hexagonal Lu₅Cu₃ [P6₃/mcm] / ML-r²SCAN / reflectance dip wavelength 525 nm
tetragonal LaFe₂Pt₄ [P4/mmm] / ML-r²SCAN / reflectance dip wavelength 559 nm
monoclinic Sr₂NaBiAs [P2₁/m] / ML-r²SCAN+rVV10 / reflectance dip wavelength 539 nm
rhombohedral ordered Zr₀.₇₅Ti₀.₂₅Co₂ [R3m] / ML-r²SCAN / reflectance dip wavelength 476 nm
orthorhombic NaCu₂Ta₄O₁₂ [Immm] / ML-r²SCAN / reflectance dip wavelength 536 nm
La2Cu3AgRhAu [C2/m] / ML-r²SCAN / reflectance dip wavelength 553 nm
monoclinic PtInGa₃ [P2₁/m] / ML-r²SCAN / reflectance dip wavelength 569 nm
tetragonal Sr₂Ag₆P₅ [I4/mmm] / ML-r²SCAN / reflectance dip wavelength 590 nm
trigonal La₂Pd₃PtSn₂ [P3m1] / ML-r²SCAN / reflectance dip wavelength 575 nm
SrMg5Ga2Ag [I4/mmm] / ML-r²SCAN / reflectance dip wavelength 585 nm
monoclinic Cr₅Mo₁₅C₈ [C2/m] / ML-r²SCAN / reflectance dip wavelength 464 nm
monoclinic Sc₄AuIr₇ [C2/m] / ML-r²SCAN / reflectance dip wavelength 553 nm
trigonal Ag₂Rh₇ [P-31m] / ML-r²SCAN / reflectance dip wavelength 422 nm
Sr4Ca3La3Ag2 [P4/mmm] / ML-r²SCAN / reflectance dip wavelength 488 nm
trigonal Zr₃Nb₂Sn₁₀Pd₅Pt₅ [P3m1] / ML-r²SCAN / reflectance dip wavelength 505 nm
GaIr2B2 [Pm-3n] / ML-r²SCAN / reflectance dip wavelength 591 nm
tetragonal TiCoCuZn [I-4m2] / ML-r²SCAN / reflectance dip wavelength 484 nm
tetragonal La₂AgSb₂ [P4/mbm] / ML-r²SCAN / reflectance dip wavelength 527 nm
hexagonal ScZn₃B₄ [P6₃/m] / ML-r²SCAN / reflectance dip wavelength 507 nm
tetragonal La₂RhCr₃P₄ [P-4m2] / ML-r²SCAN / reflectance dip wavelength 521 nm
orthorhombic Sr₆Ga₂Al [Immm] / ML-r²SCAN / reflectance dip wavelength 535 nm
orthorhombic Sr₂CuBaIn₄ [Amm2] / ML-r²SCAN / reflectance dip wavelength 592 nm
Sr2Cu3ZnGa4 [P-4m2] / ML-r²SCAN / reflectance dip wavelength 526 nm
trigonal Ba₃Mg₂Cu₄Zn₂ [P-3m1] / ML-r²SCAN / reflectance dip wavelength 443 nm